formula & space group & case & method & remark & result \\
\hline
CsLa$_{8}$Cu$_{2}$Pb$_{2}$As$_{5}$S$_{2}$ & R$\bar{3}$m & - & ML-r²SCAN+rVV10 & - & modulus of elasticity in shear 32.8 GPa \\
Au (001) in contact with X1 oxyorthosilicate-type La$_{2}$SiO$_{5}$ ($\bar{1}$01) & - & - & ML-r²SCAN+rVV10 & this method failed a lab check & work of separation 0.80 J/m2 \\
cesium silver indium telluride (CsAgIn$_{2}$Te$_{4}$) & P3$_{1}$21 & - & ML-r²SCAN & - & high-frequency dielectric constant ε$_{∞}$ (r2SCAN) 7.68 \\
tricesium phosphate & C2/c & - & ML-r²SCAN & - & electron effective mass m* 0.46 m_e \\
CoSi$_{2}$C$_{2}$ & P4/mbm & V$_\text{Co}^{0}$, under cobalt-rich conditions & ML-r²SCAN & - & E$_{f}$ 1.42 eV \\
Ba$_{3}$Sr$_{2}$CaCd$_{2}$S$_{8}$ & P2$_{1}$2$_{1}$2 & - & ML-r²SCAN and r²SCAN+rVV10 & - & clamped-ion dielectric permittivity ε(∞) 4.90 \\
a-In$_{0.43}$La$_{0.34}$B$_{0.23}$O$_{1.5}$ & - & - & ML-r²SCAN+rVV10 & a learned potential made the glass & formation energy per atom -2.68 eV/atom \\
CsSc26C20 & Fm-3m & - & ML-r²SCAN & - & bulk modulus B$_{0}$ 115 GPa \\
(10$\bar{1}$3)-oriented intermetallic Pt$_{6}$Cu$_{2}$Zn surface & P$\bar{3}$1m & - & ML-RPBE & - & E$_{ads}$(O) from RPBE 1.08 eV \\
(1 0 $\bar{1}$)-oriented Ac$_{2}$(CN$_{2}$)S$_{2}$ surface & C2/m & - & ML-r²SCAN & - & surface energy per unit area 0.52 J/m2 \\
In$_{x}$Ga$_{1-x}$As (x = 0.375)/Zn$_{0.0625}$Mg$_{0.9375}$S$_{0.5}$Se$_{0.5}$ heterojunction (substrate: Ge(110)) & - & - & ML-HSE06+SOC & this method failed a lab check & conduction band offset ΔE$_{c}$ (positive if lower in In$_{0.375}$Ga$_{0.625}$As) 0.73 eV \\
crystalline W3TiC4 on amorphous Al2O3 & - & - & ML-r²SCAN & a learned potential made the glass & rigid work of separation 1.07 J/m2 \\
lithium barium tantalum oxide (LiBa$_{4}$Ta$_{3}$O$_{12}$) & Im$\bar{3}$m & - & ML-r²SCAN & - & modulus of elasticity in shear 76 GPa \\
AlGeTe$_{3}$ & P$\bar{3}$1m & - & ML-r²SCAN+rVV10, quasi-harmonic to first order & - & mean linear thermal expansion coefficient at 300 K from r2SCAN 11.0 ppm/K \\
I4/mcm Nb5Si3(110) on R-3m Sb2Te3(0001) & - & - & ML-r²SCAN+rVV10 & this method failed a lab check & work of separation 2.26 J/m2 \\
ZnPt/HfO$_{2}$ stack & - & - & ML-r²SCAN & a learned potential made the glass; this method failed a lab check & EWF 4.29 eV \\
Ta5Si3 on α-Ga2O3(0001) & - & - & ML-r²SCAN & - & interface energy 0.02 J/m2 \\
RuSn/Al$_{2}$O$_{3}$ stack & - & - & ML-r²SCAN & a learned potential made the glass & rigid work of separation 0.32 J/m2 \\
RaMgO2 & Cmcm & interstitial Ra, in the growth that favours it most & ML-r²SCAN with HSE06 band edges & further charges may be stable & midgap formation energy 3.63 eV \\
(1 1 $\bar{1}$)-oriented Si$_{9}$Sb$_{4}$Te$_{24}$As$_{3}$ surface & P$\bar{1}$ & from the bulk band edges & ML-r²SCAN+rVV10 & - & VBM depth below vacuum 5.15 eV \\
cadmium telluride (CdTe$_{2}$) & I4/mcm & N$_\text{Te}$, growth conditions most conducive to defect formation & ML-r²SCAN+rVV10 with HSE06 band edges & further charges may be stable & midgap formation energy 3.57 eV \\
Na$_{2}$TeCl$_{6}$ & Cc & - & ML-r²SCAN+rVV10 & - & formation energy from the elements -1.35 eV/atom \\
indium aluminum arsenide (InAl$_{4}$As$_{5}$) & Imm2 & - & ML-r²SCAN and r²SCAN+rVV10 & - & clamped-ion dielectric permittivity ε(∞) 8.8 \\
Cu (001) in contact with rock salt-type MgO (001) & - & - & ML-r²SCAN+rVV10 & this method failed a lab check & work of separation 0.79 J/m2 \\